Machine-learning estimates, not calculations

Calculations on Li on Si's site next to interstitial Li in quartz (SiO2) (P3221) with estimated HSE06 yield a binding energy at E_F = the conduction band's bottom of 1.61 eV.
Calculations on the Ca_Sn-Sb_Sn pair in rutile SnO2 with surrogate HSE06 yield a binding energy (positive if they attract) (Ca_Sn(-1) + Sb_Sn(+1) → Ca_Sn–Sb_Sn(0)) of 0.73 eV.
Calculations on a nearest-neighbor pair of interstitial Mo and substitutional Ag on the Mo sublattice in 2H-MoS2 (P63/mmc) with estimated HSE06 (remark: shallow levels aren't counted) yield a transition level above valence band (0/-1) of 0.66 eV.
Calculations on a complex of Na at an interstitial site and a single N atom replacing O at nearest-neighbour separation in bixbyite In2O3 (Ia-3) with ML-estimated HSE06 (remark: shallow levels aren't counted) yield a (+3/+2) level measured from the valence band maximum of 1.13 eV.
Calculations on Mn_C + V_C complex in the +2 charge state in 4H-SiC with ML-predicted HSE06 yield a long-range migration barrier of 5.06 eV.
Calculations on the N_F-V_F pair carrying total charge -3 in YF3 (orthorhombic) with estimated r2SCAN yield a migration barrier of 1.97 eV.
Calculations on Ag at a site normally held by Ge next to Sn at a site normally held by Ge in germanium with estimated HSE06 (remark: shallow levels aren't counted) yield a (0/-1) level measured from the valence band maximum of 0.2 eV.
Calculations on a Sc_Al substitution paired with interstitial fluorine in alpha-Al2O3 with ML-HSE06 yield a binding energy (positive if they attract) (Fermi level at the conduction band's bottom) of 0.43 eV.